Estimates for ideal, clean interfaces

With surrogate r2SCAN+rVV10, we obtain for tetragonal InBi(102) deposited on orthorhombic RuGa2(111) (remark: this method failed a lab check: work of separation) a work of separation of 1.3 J/m².
With surrogate r2SCAN+rVV10, we obtain for Mo(110) on YPO4(100) (zircon structure) (remark: this method failed a lab check: a work of adhesion's change between two substrates) a work of separation of 1.08 J/m².